# ML estimates (not calculations)

When Pa-3 CuS2(110) on F-43m YNiSb(110) is calculated with ML-r²SCAN+rVV10 with HSE06 band edges (remark: this method failed a lab check), the electron barrier is 0.32 eV.
When SmRh(100) [Pm-3m]/Ag2ZnSnS4(110) [I-42m], fit 2 is calculated with ML-r²SCAN+rVV10 (remark: this method failed a lab check), the work of separation is 3.04 J/m².
We ran ML-r²SCAN with HSE06's shift on amorphous Al41Si25La22Hf12 oxide (remark: a learned potential made the glass; this method failed a lab check) and found that its estimated Tauc gap is 6.23 eV.
We ran ML-r²SCAN+rVV10 with HSE06 band edges on the Au(111)/M′-fergusonite-type YTaO4(−111) interface and found that its electron barrier is 2.45 eV.
When the In0.5625Al0.3125Ga0.125As/In0.1875Al0.8125As0.5625Sb0.4375 heterojunction grown on In0.75Ga0.25As(001) is calculated with ML-HSE06+SOC (remark: this method failed a lab check), the hole barrier from the first layer into the second is -0.13 eV.
When As1 Sb1 Zr2 (space group #166) is calculated with ML-hybrid DFT (HSE06), the estimated band gap is 0.00 eV.
When N_Te in Cd2 O2 S1 Sr2 Te1 (space group #156) (Δμ at the growth limit of lowest defect ΔH_f) is calculated with ML-r²SCAN with HSE06 band edges (remark: further charges may be stable), the formation energy with Fermi level in mid gap is 2.52 eV.
When trirutile magnesium antimonate is calculated with ML-DFT (r2SCAN), the hole mass is 1.74 m_e.
When the AuCl homobilayer is calculated with ML-r²SCAN+rVV10 (remark: this method failed a lab check), the work of separation is 0.258 J/m².
When a (112) slab of Al1 K1 Te1 (space group #62) is calculated with ML-DFT (r2SCAN), the surface energy is 0.22 J/m².
We ran ML-DFT (r2SCAN) on Al2 Ba1 Li1 N3 (space group #194) and found that its electronic permittivity by r2SCAN is 5.63.
When the AlAsSb (31.25% Sb)/In0.1875Ga0.8125As0.75P0.25 heterojunction grown on Al0.6875Ga0.3125P(001) is calculated with ML-HSE06+SOC (remark: this method failed a lab check), the electron barrier from the first layer into the second is 0.44 eV.
We ran ML-HSE06+SOC on Al0.0625Ga0.9375As0.8125Sb0.1875/Si0.75Ge0.25 on Ge(110) (remark: this method failed a lab check) and found that its hole barrier from the first layer into the second is 0.18 eV.
When Be1 Nb2 O11 P2 (space group #167) is calculated with ML-DFT (r2SCAN), the hole mass is 3.12 m_e.
We ran ML-DFT (r2SCAN) on C1 Si9 Y15 (space group #186) and found that its estimated band gap is 0.00 eV.
When non-crystalline Si0.56Al0.32Y0.12O0.712N0.712 is calculated with ML-r²SCAN with HSE06's shift (remark: a learned potential made the glass; this method failed a lab check), the estimated Tauc gap is 4.77 eV.